Surrogate-model predictions

compound & method & remark & work of separation W_sep [J/m^2] \\
\hline
cubic Au(100)/cubic SrF2(111) stack & surrogate r2SCAN+rVV10 & this method failed a lab check: work of separation & 0.47 \\
P63mc AlN(0001)A on P-3m1 MgCl2(0001) & surrogate r2SCAN+rVV10 & - & 0.28 \\
cubic GaAs(110)/tetragonal SrCu2O2(100) stack & surrogate r2SCAN+rVV10 & - & 0.7 \\
tetragonal W2B(101)/cubic LaRu2(100) stack & surrogate r2SCAN+rVV10 & - & 4.35 \\
cubic LaMg(100)/cubic TiTc(110) stack & surrogate r2SCAN+rVV10 & - & 2.67 \\
cubic LaZn(100)/hexagonal Ti2AlC(0001) stack & surrogate r2SCAN+rVV10 & - & 3.35 \\
film of Ce(001) on PbO(001) & surrogate r2SCAN+rVV10 & this method failed a lab check: a work of adhesion's change between two substrates & 0.69 \\
tetragonal Hf3Te2(001)/cubic YN(100) stack & surrogate r2SCAN+rVV10 & this method failed a lab check: work of separation & 0.58 \\
cubic Cu(100)/tetragonal Sr4P2O(110) stack & surrogate r2SCAN+rVV10 & this method failed a lab check: work of separation & 0.98 \\
film of AgMg(110) on Mo2N(101) & surrogate r2SCAN+rVV10 & this method has passed no lab check, and failed one on pairs that react & 2.72 \\
tetragonal Ba3SiO5(001)/HfO2(100) (Pca2_1) stack & surrogate r2SCAN+rVV10 & - & 1.53 \\
P4/nmm ZrSiS(001) on Pm-3m ScPd3(100) & surrogate r2SCAN+rVV10 & - & 1.91 \\
tetragonal TiSb2(112)/cubic Cu(111) stack & surrogate r2SCAN+rVV10 & - & 2.14 \\
Au(001) on Y2SiO5(001) (X2 oxyorthosilicate structure) & surrogate r2SCAN+rVV10 & this method failed a lab check: a work of adhesion's change between two substrates & 0.9 \\
orthorhombic Ru5Si3(010)/orthorhombic HfSi(110) stack & surrogate r2SCAN+rVV10 & - & 4.52 \\
hexagonal Hf5Si3(10-10)/cubic Ca3SnO(110) stack & surrogate r2SCAN+rVV10 & this method failed a lab check: work of separation & 1.25 \\